A fitted model's guesses for possibly hypothetical materials (not first-principles results).

Calculations on amorphous Y37S47La16 with ML-DFT (r2SCAN) (remark: a learned potential made the glass) yield a low-frequency dielectric constant of 19.